Approximate values from a learned model for materials that may not exist (not simulated directly):

compound	theory	remark	formation energy [eV/atom]
amorphous Sr–Ti–O (26.1 at.% Sr, 16 at.% Ti and 58 at.% O)	ML-r2SCAN+rVV10	a learned potential made the glass	-3.31
amorphous Ta–Si–O (23.3 at.% Ta, 6.2 at.% Si and 70.5 at.% O)	ML-r2SCAN+rVV10	a learned potential made the glass	-3.01
amorphous GeTeSe (atomic ratio Ge:Te:Se = 39:34:27)	ML-r2SCAN+rVV10	a learned potential made the glass	-0.04
amorphous SiAsTeS (atomic ratio Si:As:Te:S = 6:24:16:54)	ML-r2SCAN+rVV10	a learned potential made the glass	-0.11